Machine-learning estimates for real and hypothetical materials (not first-principles results).

When non-crystalline Ti0.91Ba0.09O1.273N0.424 is calculated with ML-r²SCAN with HSE06's shift (remark: a learned potential made the glass; this method failed a lab check), the predicted E_Tauc is 3.27 eV. We ran ML-r²SCAN+rVV10 on YBi2Cu2O4Te2 (I4/mmm) and found that its predicted band gap is 0.00 eV.